Estimates for ideal, clean interfaces

surrogate r²SCAN+rVV10 gives In(101) on Na3Sb(0001) (remark: this method failed a lab check: work of separation) a work of separation of 0.74 J/m².

surrogate r²SCAN+rVV10 predicts that Pm-3m VRh3(100) on P63/mmc Ti(0001) has a work of separation of 5.9 J/m².

surrogate r²SCAN+rVV10 predicts that CuS(0001) on ZnCN2(110) (remark: this method failed a lab check: work of separation) has a work of separation of 0.6 J/m².

surrogate r²SCAN+rVV10 predicts that Ni5Ge3(110) on Co2Si(100) has a work of separation of 4.39 J/m².

surrogate r²SCAN+rVV10 predicts that P42/mnm SnO2(100) on P213 OsSi(100) has a work of separation of 2.22 J/m².

surrogate r²SCAN+rVV10 predicts that BaZrO3(100) on NaMgAs(001) has a work of separation of 1.58 J/m².

surrogate r²SCAN+rVV10 predicts that Pm-3m CuAu3(111) on Fd-3m Si(110) (remark: this method failed a lab check: work of separation) has a work of separation of 2.38 J/m².

surrogate r²SCAN+rVV10 gives V3Ge(110) on CaAg(001) a work of separation of 2.3 J/m².

surrogate r²SCAN+rVV10 gives YCo5(0001) on InP(111)B (remark: this method failed a lab check: work of separation) a work of separation of 2.98 J/m².

surrogate r²SCAN+rVV10 gives R-3m Bi2Se3(0001) on P42/nmc ZrO2(100) a work of separation of 0.48 J/m².

surrogate r²SCAN+rVV10 predicts that CaO(100) on Cu2CdSiSe4(110) has a work of separation of 0.45 J/m².

surrogate r²SCAN+rVV10 predicts that B-terminated TiB2(0001) covered by CuPd(110) (remark: this method has passed no lab check, and failed one on pairs that react) has a work of separation of 4.22 J/m².

surrogate r²SCAN+rVV10 predicts that P63/mmc Zr2InN(10-10) on Pnma Sr2Ge(100) (remark: this method failed a lab check: work of separation) has a work of separation of 0.79 J/m².

surrogate r²SCAN+rVV10 gives V(110) on PbF2(110) (fluorite structure) (remark: this method failed a lab check: a work of adhesion's change between two substrates) a work of separation of 1.83 J/m².

surrogate r²SCAN+rVV10 predicts that MoP2(010) on Cu3PSe4(110) (remark: this method failed a lab check: work of separation) has a work of separation of 0.56 J/m².

surrogate r²SCAN+rVV10 predicts that Rb2HgO2(001) on RuS2(100) has a work of separation of 0.31 J/m².